Machine-learning estimates for materials that may not exist:

At the ML-r2SCAN+rVV10 with HSE06 band edges level, a Cu(110) contact on Bi2O2Te(103) (remark: this method failed a lab check) shows an electron barrier of -0.43 eV. According to ML-DFT-r2SCAN, Sb12SiSe20 (I23) has an estimated band gap of 1.22 eV. According to ML-r2SCAN+rVV10, Sc4Al5N7 (P63/mmc) has a bulk modulus of 196 GPa. According to ML-r2SCAN+rVV10, AuGe5Te4 (Cm) has a bulk modulus of 49.4 GPa. At the ML-RPBE level, the (111) surface of TaCr2 (Fd-3m) shows an adsorption energy of H by RPBE of -0.94 eV. According to ML-r2SCAN+rVV10, hexagonal Si3N4(0001) covered by rhombohedral MoS2(0001) (remark: this method failed a lab check) has a work of separation of 0.60 J/m². At the ML-DFT-r2SCAN level, amorphous In2O3-ZnO-SiO2 (molar ratio 57.5:23.6:18.9) (remark: a learned potential made the glass) shows a static dielectric constant of 14.4. According to ML-DFT-r2SCAN, Li2V3Ni3Pt8 (Pca21) has a shear modulus of 94 GPa. According to ML-r2SCAN+rVV10, amorphous Ag49Si27Zn24 oxide (remark: a learned potential made the glass) has a Young's modulus of 67 GPa. According to ML-r2SCAN+rVV10, the Mo(110)/HfSe2 monolayer contact has a unrelaxed work of separation of 1.57 J/m². At the ML-r2SCAN+rVV10 level, the (111) surface of ScAl3 (Pm-3m) shows a surface energy of 1.51 J/m². According to ML-r2SCAN with hybrid band edges, amorphous In2O3/InGaP2 (remark: a learned potential made the glass; this method failed a lab check) has an electron barrier of -1.41 eV. At the ML-DFT-r2SCAN level, an amorphous SiO2/HfO2 stack with a layer of thallium oxide (remark: a learned potential made the glass; this method failed a lab check; the HfO2 is largely crystalline) shows a threshold shift of -1.157 V. According to ML-r2SCAN+rVV10, amorphous Bi2O3-TiO2-P2O5 (molar ratio 27.8:49.6:22.6) (remark: a learned potential made the glass) has a Young's modulus of 63 GPa. At the ML-r2SCAN+rVV10 level, InSc4Sb5 (Imm2) (remark: without LO-TO splitting) shows a highest zone-center phonon of 236 cm⁻¹. At the ML-DFT-r2SCAN level, Th4AlAgS12 (I-42d) shows a mean linear thermal expansion at 300 K of 10.4 ppm/K.